Estimated by a model fitted to DFT

surrogate r2SCAN+rVV10 gives monoclinic Nb<sub>2</sub>Se<sub>3</sub>(10-1) deposited on orthorhombic CoB(110) a work of separation (WoS) of 1.59 J/m². surrogate r2SCAN+rVV10 gives A15 Nb<sub>3</sub>Au(111) deposited on fcc Al(111) a work of separation (WoS) of 3.39 J/m².